Machine-learning estimates for known or invented materials:

Sc4Al11Ru3Pt6 in R-3m
functional: ML-r2SCAN meta-GGA
reflectivity at the dip wavelength: 43.1 %

Sc6PdBi in P4/mmm
functional: ML-r2SCAN meta-GGA
reflectivity at the dip wavelength: 38.1 %

La4Sc3S8 in C2/m
functional: ML-r2SCAN meta-GGA
reflectivity at the dip wavelength: 8.0 %

Cr2Ga4Ru3C4O3 in Cmm2
functional: ML-r2SCAN meta-GGA
reflectivity at the dip wavelength: 39.4 %